Estimates, from a fitted model

ML-estimated hardness [GPa]
NiGeCo2 = 3.4
Sr0.99Ca0.01Ni2As2 = 3.0
CuIn2LaS2 = 2.3
Sc2BRh6 = 6.5
HfVTiSnNb (Im-3m) = 5.0
RuGe2 = 7.3
Ir5Si3 = 13
Sb0.2As0.8S2 = 0.8